Formula; Symmetry; Theory; Reflectivity below the band gap
Br6 Cr1 Si1; P-1; ML-HSE06; 0.100
Ba2 Ca1 O6 U1; P21/c; ML-r2SCAN; 0.112
SrMgF4; I41/a; ML-HSE06; 0.0298
Ge1 O6 Pb1 Ti2; P21; ML-HSE06; 0.156